Values estimated by a neural network for real and hypothetical materials:

When Li_Sr in feldspar-type Ga2SrSi2O8 (in the growth that favours it most) is calculated with ML-r²SCAN with HSE06 band edges (remark: further charges may be stable), the formation energy with Fermi level in mid gap is 1.4 eV. We ran ML-r²SCAN with HSE06 band edges on V_Cl in BaTlClO3F2 in P63/m (in the growth that favours it most) (remark: further charges may be stable) and found that its formation energy with Fermi level in mid gap is 2.0 eV. When P on As's site in CoAs2 in P21/c (in the growth that favours it most) is calculated with ML-r²SCAN with HSE06 band edges (remark: further charges may be stable), the formation energy with Fermi level in mid gap is 0.1 eV. We ran an ML model of the study of a defect (r²SCAN, against HSE06's band edges, with one trapped carrier's self-interaction removed) on interstitial Li in CaZrO3 in Pnma (remark: further charges may be stable) and found that its defect's formation energy in mid-gap, under the growth that favours it is -0.5 eV. We ran ML-r²SCAN with HSE06 band edges on V_N in Ge4NbN7 in F-43m (in the growth that favours it most) (remark: further charges may be stable) and found that its formation energy with Fermi level in mid gap is 1.3 eV. When Fe_Ge in Ba2GeO4 (barium orthogermanate) in P21/c (in the growth that favours it most) is calculated with ML-r²SCAN with HSE06 band edges (remark: further charges may be stable), the formation energy with Fermi level in mid gap is -0.2 eV. When Au_i in SnAu2S2 in Pccn (in the growth that favours it most) is calculated with ML-r²SCAN+rVV10 with HSE06 band edges (remark: further charges may be stable), the formation energy with Fermi level in mid gap is 0.9 eV. When Mg_Cu in TaAuCu2Te4 in P-42m (in the growth that favours it most) is calculated with ML-r²SCAN+rVV10 with HSE06 band edges (remark: further charges may be stable), the formation energy with Fermi level in mid gap is 1.5 eV. We ran ML-r²SCAN+rVV10 with HSE06 band edges on S_P in Zn2SrP2 in P-3m1 (in the growth that favours it most) (remark: further charges may be stable) and found that its formation energy with Fermi level in mid gap is 1.0 eV. We ran an ML model of the study of a defect (r²SCAN+rVV10, against HSE06's band edges) on Li on Zn's site in MgZnSn2Sb4 in I-4 (remark: further charges may be stable) and found that its defect's formation energy in mid-gap, under the growth that favours it is 0.4 eV. We ran ML-r²SCAN with HSE06 band edges on N vacancy in Ca5Ge2N6 in C2/m (in the growth that favours it most) (remark: further charges may be stable) and found that its formation energy with Fermi level in mid gap is 0.8 eV. We ran ML-r²SCAN with HSE06 band edges on Te_As in InAs4 in P41212 (in the growth that favours it most) (remark: further charges may be stable) and found that its formation energy with Fermi level in mid gap is 0.7 eV. We ran an ML model of the study of a defect (r²SCAN+rVV10, against HSE06's band edges, with one trapped carrier's self-interaction removed) on Th on Y's site in Sr2Y2Se5 in C2/m (remark: further charges may be stable) and found that its defect's formation energy in mid-gap, under the growth that favours it is -0.5 eV. We ran an ML model of the study of a defect (r²SCAN, against HSE06's band edges) on Zn_i in YF3 (yttrium fluoride) in Pnma (remark: further charges may be stable) and found that its defect's formation energy in mid-gap, under the growth that favours it is 2.0 eV. We ran ML-r²SCAN with HSE06 band edges on La on Ba's site in BaTe4O9 in C2/c (in the growth that favours it most) (remark: further charges may be stable) and found that its formation energy with Fermi level in mid gap is 0.6 eV. We ran an ML model of the study of a defect (r²SCAN, against HSE06's band edges, with one trapped carrier's self-interaction removed) on K_Ba in TiBa3O5 in P4/ncc (remark: further charges may be stable) and found that its defect's formation energy in mid-gap, under the growth that favours it is -0.8 eV.